| Formula | Symmetry | Theory | Result |
|---|---|---|---|
| C3H15Cl3MnNO3As | P21 | ML-r²SCAN+rVV10 | E_coh per atom 3.7 eV per atom |
| Al2AsCu8 | C2/m | ML-r²SCAN | imaginary dielectric function ε2 (interband only) at 0.5 eV 88 |